Approximate values: calculated results with some random noise added.

For Se on P's site next to Si on In's site in zinc-blende InP (F-43m) (remark: at or just beyond a band edge in HSE06), the approximate r²SCAN (0/2+) transition level above the valence band is 0.96 eV.
The table lists the approximate LDA (Quantum ESPRESSO, on a learned potential's structure) energy of segregation per defect for a (11-22) boundary between ruthenium grains with interstitial carbon impurities in cavities 2 and 3 as about -0.9 eV.
In approximate HSE, the (+/2+) double donor level above the valence band associated with In on Ga's site next to interstitial O in beta-Ga2O3 (C2/m) (remark: the host may rearrange around In_Ga–O_i(+2)) is 0.6 eV.
Note on migration of the nitrogen interstitial in zircon-type HfSiO₄ (q=-3): upper limit of the migration energy for three-dimensional diffusion with approximate r²SCAN is about 1.76 eV.
Within the approximate r²SCAN approximation, the dopant energy at the interface relative to that in bulk GaN for O in place of N at the interface of In0.25Ga0.75N on GaN(0001) (0.95×10¹⁴ per cm²) takes the value about -0.45 eV.
The short answer is that the approximate r²SCAN+rVV10 with HSE06 band edges valence-band offset (GeO₂ minus InN) for tetragonal GeO₂(110)/hexagonal InN(11-20) is -1.92 eV.
We report the approximate HSE metastable (0/+) donor level above the valence band for a silicon-on-zirconium substitution paired with a tantalum-on-zirconium substitution in monoclinic ZrO₂ (#14) as 4.76 eV.
We consider the heterojunction formed by Si₀.₅Ge₀.₅ on (110)-oriented Si (remark: the alloy is an ordered stand-in), for which the approximate r²SCAN conduction-band offset (Si₀.₅Ge₀.₅ minus Si) is 0.04 eV.
Next is a-Dy₂O₃ on top of 4H-SiC (remark: a learned potential made the glass; 4f levels left out), where approximate r²SCAN with hybrid band edges puts the valence-band offset ΔEv (hole barrier) at 2.24 eV.
The approximate r²SCAN with HSE06 band edges data give the φBn for the interface between MgLa and InP(110) (remark: this method failed its lab check) as about -0.40 eV.
[approximate r²SCAN] The upper limit of the migration energy for three-dimensional diffusion for Ru migration by the interstitial mechanism in SnO2 (P42/mnm, rutile, charge +3, unpaired electrons: 1) (remark: r2SCAN's barrier changed by -0.32 eV from the smaller supercell to the larger, so it may not be converged in the cell's size; If the spin changes on the way, to 3 unpaired electrons, the barrier in r2SCAN could be as low as 1.95 eV; If the spin changes on the way, to 3 unpaired electrons, the barrier in HSE06 could be as low as 2.03 eV) is about 2.51 eV.
We report the approximate r²SCAN (2-/-) double acceptor level above the valence band for a germanium-on-zirconium substitution paired with a tantalum-on-zirconium substitution in monoclinic ZrO₂ (remark: some electrons of Ge_Zr–Ta_Zr(-2) may be the host's own) as about 4.3 eV.
The table lists the approximate HSE Eb (> 0 is attractive) for Sn_Ga⁺ + W_In³⁺ -> (Sn_Ga-W_In)⁴⁺ for a tin-on-gallium substitution paired with a tungsten-on-indium substitution in ZnGaInO₄ (#10, long-range-ordered alloy) (remark: Sn_Ga–W_In(+4) can rearrange into a lower defect; Sn_Ga–W_In(+4) may not be converged; W_In(+3) may not be converged) as about -0.74 eV.
Evaluating the 3D migration barrier for migration of the fluorine interstitial in zinc-blende GaAs (q=-1) with approximate r²SCAN gives 1.46 eV.
The approximate r²SCAN result for the highest transition-state energy among solute hops of vacancy-mediated nickel diffusion on the beryllium sublattice in wurtzite BeO (q=-2, unpaired electrons: 2) is about 0.38 eV.
